TaNbCo$_2$Sn$_2$ (No. 6) was studied in ML-DFT-r2SCAN, where its average electron effective mass equals 0.8 m_e.
BaMgAl$_3$(103) (No. 119) was studied in ML-DFT-r2SCAN, where its E$_{surf}$ equals 0.9 J/m^2.
Within ML-r²SCAN+rVV10, amorphous Al$_2$O$_3$–HfO$_2$–Nb$_2$O$_5$ (50.4 mol% Al$_2$O$_3$, 37.4 mol% HfO$_2$, 12.2 mol% Nb$_2$O$_5$) (remark: a learned potential made the glass) is found to have an E of 145 GPa.
K$_{13}$Ag$_2$P$_5$ (No. 10) was studied in ML-r²SCAN+rVV10, where its shear modulus equals 10 GPa.
Within ML-r²SCAN with HSE06's shift, amorphous Ge$_{11}$Si$_{12}$P$_5$Se$_{72}$ (at.%) (remark: a learned potential made the glass; this method failed a lab check) is found to have an estimated Tauc bandgap E$_g$ of 1.8 eV.
P31c Si$_3$N$_4$ (10-10) with a Fm-3m PrH$_2$ (110) overlayer was studied in ML-r²SCAN+rVV10 with HSE06 band edges (remark: this method failed a lab check; 4f levels left out), where its n-type Schottky barrier equals 3.3 eV.
Li$_3$Ta$_6$Cu$_4$O$_{16}$ (No. 59) was studied in ML-DFT-r2SCAN, where its electron-phonon resistivity at 300 K equals 88 μΩ·cm.
Within ML-DFT-r2SCAN, La$_2$ScIn$_6$ (No. 186) is found to have a direction-averaged coefficient of linear thermal expansion (CLTE) at 300 K of 15 ×10⁻⁶ K⁻¹.
Within ML-DFT-r2SCAN, Hf6Ge9OsAu (P4/nmm) is found to have an estimated E$_g$ of 0.0 eV.
Within ML-DFT-r2SCAN, TiNi$_{14}$Ga(311) (No. 123) is found to have a vacuum work function of 4.7 eV.
SiGe (001) with an IrTe$_2$ overlayer was studied in ML-DFT-r2SCAN, where its energy per unit interface area equals 0.5 J/m^2.
SiGe (110) with a Ta$_2$C overlayer was studied in ML-DFT-r2SCAN, where its energy per unit interface area equals 1.2 J/m^2.